Machine-learning estimates, not calculations

{"compound": "Cmcm Zr3AlN(010) on Pnma CoB(001)", "method": "ML-r2SCAN+rVV10", "work of separation W_sep [J m-2]": 4.56}
{"compound": "Hf3AlN(001)/HfB2(0001) interface", "method": "ML-r2SCAN+rVV10", "work of separation W_sep [J m-2]": 6.7}